compound  symmetry  system  theory  remark  result
Cr4CdHg3S16  Cmcm  (1 1 2) face  ML-DFT (r2SCAN)  -  adsorption energy of OH calculated with the r²SCAN functional 0.17 eV
LiGa (111) on top of Si (111)  -  -  ML-r2SCAN+rVV10  this method failed a lab check  work of separation 1.79 J m-2
monolayer MoTe2 on TaS2  -  -  ML-r2SCAN+rVV10 with HSE06 band edges  this method failed a lab check  electron barrier height 1.43 eV
Sc5Ni4Cu  P4/mmm  -  ML-DFT (r2SCAN)  -  plasma energy 5.69 eV